Neural-network predictions for possibly hypothetical materials (not first-principles results)

ML-DFT (r2SCAN) run on MgRh on O-terminated diamond(111) finished: energy per unit interface area = -4.08 J/m²
ML-DFT (r2SCAN) run on AuGa2/AlSb(001) Schottky contact finished: energy per unit interface area = 0.47 J/m²
ML-DFT (r2SCAN) run on Co2Si on InAs(001) finished: energy per unit interface area = 1.54 J/m²
ML-DFT (r2SCAN) run on Ca/InAlP2(110) Schottky contact finished: energy per unit interface area = -2.64 J/m²
ML-DFT (r2SCAN) run on YAu on InGaP2(110) finished: energy per unit interface area = -0.62 J/m²
ML-DFT (r2SCAN) run on Co2P/BP(110) Schottky contact finished: energy per unit interface area = 1.88 J/m²
ML-DFT (r2SCAN) run on ZrGe2 on AlAs(001) finished: energy per unit interface area = 0.34 J/m²
ML-DFT (r2SCAN) run on PtIn2/Ge(111) Schottky contact finished: energy per unit interface area = 0.72 J/m²
ML-DFT (r2SCAN) run on VNi3/Ga2AsSb(110) Schottky contact finished: energy per unit interface area = 0.76 J/m²
ML-DFT (r2SCAN) run on YCu5/F-terminated diamond(001) Schottky contact finished: energy per unit interface area = -2.69 J/m²
ML-DFT (r2SCAN) run on NiBi2/BP(001) Schottky contact finished: energy per unit interface area = 0.81 J/m²
ML-DFT (r2SCAN) run on Ni4B3/ZnO(10-10) Schottky contact finished: energy per unit interface area = 1.42 J/m²